Surrogate-model predictions

CuPd(110)/scheelite-structured strontium molybdate (001) was studied in estimated r²SCAN+rVV10 (remark: this method failed a lab check: a work of adhesion's change between two substrates), where its work of interfacial separation per unit area equals 0.8 J/m^2. Within estimated r²SCAN+rVV10, Cmcm YSi(010) on Fd-3m LaNi2(100) is found to have an interface separation energy of 2.1 J/m^2. Within estimated r²SCAN+rVV10, the nickel germanide (011) [Pnma]/cobalt(110) [Fm3̄m] interface is found to have an interface separation energy of 3.3 J/m^2. the PtCoO₂(0001) [R3̄m]/hafnium ditelluride (0001) [P3̄m1] interface was studied in estimated r²SCAN+rVV10, where its interface separation energy equals 2.4 J/m^2. the rhodium(100) [Fm3̄m]/ruthenium diarsenide (101) [Pnnm] interface was studied in estimated r²SCAN+rVV10 (remark: this method failed a lab check: work of separation), where its interface separation energy equals 3.7 J/m^2. tungsten(110)/zircon-structured yttrium orthovanadate (100) was studied in estimated r²SCAN+rVV10 (remark: this method failed a lab check: a work of adhesion's change between two substrates), where its work of interfacial separation per unit area equals 1.4 J/m^2. the vanadium dihydride (111) [Fm3̄m]/calcium orthogermanate (010) [Pnma] interface was studied in estimated r²SCAN+rVV10 (remark: this method failed a lab check: work of separation), where its interface separation energy equals 0.8 J/m^2. the silver sulfate (011) [Fddd]/copper indium diselenide (110) [I4̄2d] interface was studied in estimated r²SCAN+rVV10, where its interface separation energy equals 0.8 J/m^2. Within estimated r²SCAN+rVV10, the cesium germanium iodide (112̄0) [R3m]/4H silicon carbide (101̄0) interface is found to have an interface separation energy of 1 J/m^2. the platinum digermanide (110) [Pnnm]/SrCuAs(0001) [P6₃/mmc] interface was studied in estimated r²SCAN+rVV10 (remark: this method failed a lab check: work of separation), where its interface separation energy equals 1 J/m^2. Within estimated r²SCAN+rVV10, P4/mmm FePt(001) on P63/mmc Ru(0001) is found to have an interface separation energy of 5.1 J/m^2. the neodymium hexaboride (111) [Pm3̄m]/neodymium oxide (0001) [P3̄m1] interface was studied in estimated r²SCAN+rVV10 (remark: this method failed a lab check: work of separation), where its interface separation energy equals 1.1 J/m^2. the barium disilicate (100) [Pnma]/praseodymium oxysulfide (0001) [P3̄m1] interface was studied in estimated r²SCAN+rVV10, where its interface separation energy equals 0.5 J/m^2. Within estimated r²SCAN+rVV10, the thorium(111) [Fm3̄m]/scandium oxysulfide (0001) [P6₃/mmc] interface (remark: this method failed a lab check: work of separation) is found to have an interface separation energy of 1.8 J/m^2. Within estimated r²SCAN+rVV10, the titanium aluminum carbide 312 (0001) [P6₃/mmc]/ytterbium(110) [Fm3̄m] interface is found to have an interface separation energy of 2.1 J/m^2. rhodium(001)/Sr-ended cubic perovskite-structured strontium molybdate(IV) (001) was studied in estimated r²SCAN+rVV10 (remark: this method has passed no lab check, and failed one on pairs that react), where its work of interfacial separation per unit area equals 1.7 J/m^2. Os(0001) on PtSi(111) (MnP structure) was studied in estimated r²SCAN+rVV10 (remark: this method has passed no lab check, and failed one on pairs that react), where its work of interfacial separation per unit area equals 3.8 J/m^2. the tin(110) [I4₁/amd]/SrN₆(011) [Fddd] interface was studied in estimated r²SCAN+rVV10 (remark: this method failed a lab check: work of separation), where its interface separation energy equals 0.3 J/m^2. the niobium(110) [Im3̄m]/AuSn₄(110) [Ccce] interface was studied in estimated r²SCAN+rVV10, where its interface separation energy equals 2.8 J/m^2. the vanadium monoboride (111) [Cmcm]/scandium monogermanide (010) [Cmcm] interface was studied in estimated r²SCAN+rVV10, where its interface separation energy equals 2.8 J/m^2. Within estimated r²SCAN+rVV10, R-3m RbTmS2(10-14) on Pnma GeSe(100) is found to have an interface separation energy of 0.6 J/m^2. Within estimated r²SCAN+rVV10, the Sr₃GeO(100) [Pnma]/Ca₃SnO(110) [Pm3̄m] interface is found to have an interface separation energy of 1.8 J/m^2. Within estimated r²SCAN+rVV10, the rhenium(0001) [P6₃/mmc]/Pt₃Ge(211) [I4/mcm] interface is found to have an interface separation energy of 4.3 J/m^2. Within estimated r²SCAN+rVV10, lanthanum(111)/spinel-structured magnesium gallate (001) (remark: this method failed a lab check: a work of adhesion's change between two substrates) is found to have a work of interfacial separation per unit area of 1.3 J/m^2. the molybdenum mononitride (101̄0) [P6₃mc]/Sr₂Ru₃O₁₀(101̄) [C2/m] interface was studied in estimated r²SCAN+rVV10, where its interface separation energy equals 3.6 J/m^2. P-3m1 CaI2(0001) on P-3m1 La2O2S(01-11) was studied in estimated r²SCAN+rVV10, where its interface separation energy equals 0.2 J/m^2. the copper zinc silicon sulfide (010) [Pmn2₁]/Cs₂HgO₂(110) [I4/mmm] interface was studied in estimated r²SCAN+rVV10, where its interface separation energy equals 0.4 J/m^2. the Nb₃B₂(100) [P4/mbm]/germanium dioxide (100) [P4₂/mnm] interface was studied in estimated r²SCAN+rVV10 (remark: this method failed a lab check: work of separation), where its interface separation energy equals 2.9 J/m^2. the tantalum monoboride (001) [Cmcm]/SrSn₂As₂(0001) [R3̄m] interface was studied in estimated r²SCAN+rVV10, where its interface separation energy equals 1.6 J/m^2. Within estimated r²SCAN+rVV10, the barium triselenide (100) [P4̄2₁m]/RbSmSe₂(0001) [R3̄m] interface is found to have an interface separation energy of 0.5 J/m^2. niobium(110)/spinel-structured magnesium gallate (001) was studied in estimated r²SCAN+rVV10 (remark: this method failed a lab check: a work of adhesion's change between two substrates), where its work of interfacial separation per unit area equals 1.6 J/m^2. Within estimated r²SCAN+rVV10, the BaAg₂(011) [Imma]/potassium chloride (100) [Fm3̄m] interface (remark: this method failed a lab check: work of separation) is found to have an interface separation energy of 0.4 J/m^2.